Estimates, from a fitted model

For each compound: ML-estimated bandgap [eV]; ML-estimated melting point [K]; ML-estimated compression modulus [GPa]
Cs2AgBi0.05Sb0.95Br6 = 2.14 802 22.9
GaCr(NdO3)2 = 3.13 2291 184
Ba2Nb0.4Zr0.6Se2S2 = 0.95 1677 54
AgErSiS4 = 2.95 1315 57
Gd2.55La0.45SbO3 = 0.98 2067 92
LaYb2O4 = 3.54 2438 128
CdHg3(OCl2)2 = 2.71 726 34.8
Mn0.23Fe0.77CuO2 = 1.26 1466 147
BaTb2CuO5 = 2.12 2204 133
Hg4P2I3 = 1.76 608 25.3
AlSb0.42As0.58 = 1.68 1524 67
N0.6S0.4 = 3.48 315 9.6
NdBWO6 [#14] = 3.87 1696 121
Cs2TeBr4F2 = 2.53 748 12.7
Cd3N2 [#206] = 0.46 1183 113
Sr3In2Ni2S2O5 = 1.49 1649 90
SrTl4Se3 = 1.07 1052 29.1
Sr3Tc6FePtO27 = 1.75 1059 44.0
Sn0.3Pb0.7S = 0.77 1116 44.2
Ge0.15Sn0.85Se2 [#164] = 1.28 874 30.0
AsBrCa3S4 = 2.81 1293 37.7
P2S8Pt3 = 2.09 920 19.3
Mg5Cu6Ge3Te14 = 0.91 1015 45.3
Ca3F3DyS3 = 3.25 1720 75
Y4Ga9As3Se6S9 = 1.93 1363 49.0
Sn0.95Zr0.05Se = 0.82 1051 34.4
Cu0.06Pd0.94SO4 = 2.13 743 23.2
Ce8Bi2Te15 = 0.48 1643 50
NaLa5PbO9 = 3.85 1906 98
SnS0.91Se0.09 = 1.09 1027 34.8
Sr2CoGe2S6O = 2.57 1309 50
Bi3Mn4O15V0.7Ti0.3 [#149] = 1.72 1296 100